Rough figures, taken from calculations and perturbed at random.

The approximate r²SCAN+rVV10 with HSE06 band edges functional places the p-type barrier height for Pa-3 CuS2(100) on Pbcn CaB2O4(001) (remark: this method failed a lab check: a barrier's change between two metals on one substrate) at 2.62 eV.
With approximate r²SCAN+rVV10 with HSE06 band edges, the p-type barrier height for the Au (100)/monolayer BiOBr junction (remark: this method failed a lab check: a barrier's change between two contacts, against spectra) is about 3.11 eV.
This section concerns Pt$_{3}$Y in contact with HfSiO$_{4}$ (remark: a learned potential made the glass; doubtful), whose p-type barrier height in approximate r²SCAN with HSE06 band edges is 5.0 eV.
What does approximate r²SCAN with HSE06 band edges give for the p-type barrier height of PdSi in contact with Si (110), with Te segregation (remark: this method failed its lab check)? about 0.95 eV.
If approximate r²SCAN with HSE06 band edges is used for TiN in contact with β-Ga$_{2}$O$_{3}$ (001) (remark: this method failed its lab check), the resulting p-type barrier height is about 3.74 eV.
Q: What is the approximate r²SCAN+rVV10 with HSE06 band edges p-type barrier height for TiSb$_{2}$ (101) on TbN (100) (remark: this method failed a lab check: a barrier's change between two metals on one substrate; 4f levels left out)? A: about 0.98 eV.
Applied to Pd5In3 on Cd2SeTe(110) (remark: this method failed its lab check), approximate r²SCAN with HSE06 band edges gives the p-type barrier height as 1.18 eV.
